Machine-learning estimates, not calculations

Cmce CoGe2(111) on I4mm BaSrTi2O6(110) [perovskite (100)]; ML-estimated r2SCAN+rVV10 (remark: this method failed a lab check: work of separation); work of separation: 1.4 J/m²
rhombohedral Ni3S2(10-11)/tetragonal PdS(001) junction; ML-estimated r2SCAN+rVV10 (remark: this method failed a lab check: work of separation); work of separation: 1.1 J/m²
orthorhombic Cu3Al(100)/tetragonal Ba2TiSi2O8(100) junction; ML-estimated r2SCAN+rVV10 (remark: this method failed a lab check: work of separation); work of separation: 0.8 J/m²
K(110) on MgWO4(−111) (wolframite structure); ML-estimated r2SCAN+rVV10 (remark: this method failed a lab check: a work of adhesion's change between two substrates); work of separation: 0.7 J/m²